Machine-learning estimates, not calculations

Q: What does ML-predicted r²SCAN+rVV10 give for the La (111)/B-terminated aluminium diboride-type HfB2 (0001) interface (remark: this method has passed no lab check, and failed one on pairs that react)?
A: The interface separation energy is 4.67 J m-2.

Task: estimate the ML-predicted r²SCAN+rVV10 result for Pbcn BiVO4(001) on Immm Li2PdO2(001).
Answer: work of separation per unit area 0.95 J m-2

Q: What does ML-predicted r²SCAN+rVV10 give for Pd4Se (110) (P-42_1c) with a NbIr3 (110) (Pm-3m) overlayer?
A: The work of separation per unit area is 5.28 J m-2.

Task: estimate the ML-predicted r²SCAN+rVV10 result for ScPt (111) (Pm-3m) with a ThTe (100) (Pm-3m) overlayer.
Answer: work of separation per unit area 3.67 J m-2

Task: estimate the ML-predicted r²SCAN+rVV10 result for IrSi (011) (Pnma) with a CuAu (110) (P4/mmm) overlayer.
Answer: work of separation per unit area 2.72 J m-2

Q: What does ML-predicted r²SCAN+rVV10 give for the Pt (001)/W5Si3-type W5Si3 (101) interface (remark: this method has passed no lab check, and failed one on pairs that react)?
A: The interface separation energy is 4.86 J m-2.

Task: estimate the ML-predicted r²SCAN+rVV10 result for the Co (0001)/olivine-type BeAl2O4 (101) interface (remark: this method failed a lab check: a work of adhesion's change between two substrates).
Answer: interface separation energy 1.38 J m-2

Q: What does ML-predicted r²SCAN+rVV10 give for Cmcm ScGe(111) on P63/mmc PdTe(10-11)?
A: The work of separation per unit area is 1.57 J m-2.

Q: What does ML-predicted r²SCAN+rVV10 give for CuAlTe2 (001) (I-42d) with an Ir (100) (Fm-3m) overlayer (remark: this method failed a lab check: work of separation)?
A: The work of separation per unit area is 3.31 J m-2.

Task: estimate the ML-predicted r²SCAN+rVV10 result for SbI3 (0001) (R-3) with a ZnS (0001)A (P6_3mc) [4H polytype] overlayer.
Answer: work of separation per unit area 0.51 J m-2

Q: What does ML-predicted r²SCAN+rVV10 give for FeNi3 (111) (Pm-3m) with a MnGa (001) (P4/mmm) overlayer?
A: The work of separation per unit area is 4.34 J m-2.

Task: estimate the ML-predicted r²SCAN+rVV10 result for ScAlN2 (010) (Pmc2_1) [wurtzite (10-10)] with a Ta (100) (Im-3m) overlayer (remark: this method failed a lab check: work of separation).
Answer: work of separation per unit area 2.7 J m-2